| Crystal | Space group | Method | Formation energy [eV per atom] |
|---|---|---|---|
| Rb2BaTa2Nb4O18 | P-1 | ML-DFT-r2SCAN | -2.85 |
| Ba10Lu6O31Po3Ti3 | Fm-3m | ML-DFT-r2SCAN | -3.12 |
| Si2N3H | Cmc21 | ML-DFT-HSE06 | -1.03 |
| ZnMoO4 (zinc molybdenum oxide) | C2/m | ML-r2SCAN+U | -1.90 |
| AgGaI3Br | P21/c | ML-r2SCAN+rVV10 | -0.54 |
| In5PtZr | P4/mmm | ML-DFT-r2SCAN | -0.37 |
| Ca3F9Na2Y | P-3m1 | ML-DFT-r2SCAN | -3.60 |
| Ag3BaPt | Cmcm | ML-DFT-r2SCAN | -0.29 |